# Surrogate-model predictions for materials that may not exist (not calculations)

1. SiP2O7 (silicon pyrophosphate) (P63/m), boron-on-silicon substitution (BSi): ML-r2SCAN with HSE06 band edges (remark: further charges may be stable) (0/−) defect level above the top of the valence band 2.28 eV
2. AgAsMgO4 (I-4), vacant silver site (VAg): ML-r2SCAN with HSE06 band edges (remark: further charges may be stable) (0/−) defect level above the top of the valence band 1.62 eV
3. Cl2I2Ta (Immm), sulfur-on-chlorine substitution (SCl): ML-r2SCAN+rVV10 with HSE06 band edges (remark: further charges may be stable) (0/−) defect level above the top of the valence band 1.15 eV
4. calcium magnesium oxide CaMg2O6 (P41212), vacant oxygen site (VO): ML-r2SCAN with HSE06 band edges (remark: further charges may be stable) (0/−) defect level above the top of the valence band 2.80 eV
5. C16H13BrOS (Cc), oxygen self-interstitial (O_i): ML-r2SCAN with HSE06 band edges (remark: further charges may be stable) (0/−) defect level above the top of the valence band 2.71 eV
6. BaCu2O2 (I41/amd), K on Ba's site: ML-HSE (remark: further charges may be stable) (0/−) defect level above the top of the valence band 0.01 eV
7. B3LuO6 (R3c), nitrogen-on-oxygen substitution (NO): ML-r2SCAN with HSE06 band edges (remark: further charges may be stable) (0/−) defect level above the top of the valence band 2.96 eV
8. Mg6S5Se (C2/m), bromine-on-selenium substitution (BrSe): ML-DD-RSH-CAM (remark: further charges may be stable) (0/−) defect level above the top of the valence band 4.11 eV
9. strontium magnesium bismuth antimonide Sr2MgBiSb (Cmc21), boron-on-antimony substitution (BSb): ML-HSE (remark: further charges may be stable) (0/−) defect level above the top of the valence band 0.60 eV
10. ZnTe (P63mc), Sb on Te's site: ML-HSE (remark: further charges may be stable) (0/−) defect level above the top of the valence band 0.24 eV
11. AsMgPSi (Cc), carbon-on-phosphorus substitution (CP): ML-r2SCAN with HSE06 band edges (remark: further charges may be stable) (0/−) defect level above the top of the valence band 0.17 eV
12. silver gallium aluminum selenide Ag2GaAlSe4 (I-4), vacant silver site (VAg): ML-HSE (remark: further charges may be stable) (0/−) defect level above the top of the valence band 0.05 eV